Estimated by a model fitted to DFT

Crystal & Theory & Remark & Work of separation W_sep [J/m²] \\
\hline
cubic TmAu(110)/cubic NaCl(110) interface & ML-r2SCAN+rVV10 & this method failed a lab check: work of separation & 0.68 \\
Rh(111) coating on C40-structured NbSi2(0001) & ML-r2SCAN+rVV10 & this method has passed no lab check, and failed one on pairs that react & 5.01 \\
cubic VTc(100)/trigonal Ni2In3(01-11) interface & ML-r2SCAN+rVV10 & - & 3.81 \\
cubic Ta(110)/tetragonal CrO2(110) interface & ML-r2SCAN+rVV10 & - & 3.87 \\
tetragonal Sn(100)/orthorhombic Cs2P3(001) interface & ML-r2SCAN+rVV10 & this method failed a lab check: work of separation & 0.26 \\
P-31c Ti6O(0001) on P63/mmc BN(0001) & ML-r2SCAN+rVV10 & this method failed a lab check: work of separation & 0.54 \\
cubic CsCl(110)/tetragonal ZrO2(100) interface & ML-r2SCAN+rVV10 & - & 0.5 \\
orthorhombic TiSi(110)/cubic K3AuO(110) interface & ML-r2SCAN+rVV10 & this method failed a lab check: work of separation & 2.01 \\
cubic SrHg(100)/orthorhombic Y3Ge5(001) interface & ML-r2SCAN+rVV10 & - & 1.61 \\
orthorhombic Ca3Ti2O7(100)/tetragonal CaWO4(001) interface & ML-r2SCAN+rVV10 & - & 1.08 \\
Cmcm ZrSi2(010) on P4/nmm ThOTe(001) & ML-r2SCAN+rVV10 & this method failed a lab check: work of separation & 1.18 \\
trigonal Er2O2Se(0001)/tetragonal Bi2O2Se(112) interface & ML-r2SCAN+rVV10 & - & 0.67 \\
F-43m BeSe(111)A on P42/nmc ZrO2(101) & ML-r2SCAN+rVV10 & - & 1.79 \\
cubic V(110)/hexagonal Pt2B(0001) interface & ML-r2SCAN+rVV10 & - & 5.22 \\
cubic Ca(100)/cubic Co2MnGa(110) interface & ML-r2SCAN+rVV10 & - & 2.29 \\
P6/mmm ThIr5(10-10) on P63/mmc Ho(0001) & ML-r2SCAN+rVV10 & - & 4.49 \\